Machine-learning estimates, not calculations

Q: What does estimated r2SCAN+rVV10 give for cubic CoAl2O4(100)/cubic NaBr(100)?
A: The work of separation is 0.9 J/m².

Q: What does estimated r2SCAN+rVV10 give for C15 ZrW2(110)/cubic CoGa(110)?
A: The work of separation is 4.1 J/m².